Estimated by a model fitted to DFT

At the estimated r2SCAN+rVV10 level, Im-3m Cs(100) on Pmc21 AlGaN2(010) [wurtzite (10-10)] (remark: this method failed a lab check: work of separation) shows a work of separation of 0.81 J m⁻².
According to estimated r2SCAN+rVV10, Pm-3m HoTl(111) on Fddd BaAu2P4(001) (remark: this method failed a lab check: work of separation) has a work of separation of 2.25 J m⁻².
At the estimated r2SCAN+rVV10 level, I-42d ZnGeP2(110) on F-43m ScPtSb(110) shows a work of separation of 1.52 J m⁻².
At the estimated r2SCAN+rVV10 level, V3Sn(110) [Pm-3n] deposited on Mo3Si(110) [Pm-3n] shows a work of separation of 6.79 J m⁻².